Machine-learning estimates, not calculations

* I41md NbAs(101) on Fm-3m GeTe(110): ML-predicted r2SCAN+rVV10 (remark: this method failed a lab check: work of separation) interface separation energy 1.6 J m⁻²
* TiB(001) on Ru(10-10): ML-predicted r2SCAN+rVV10 interface separation energy 5.4 J m⁻²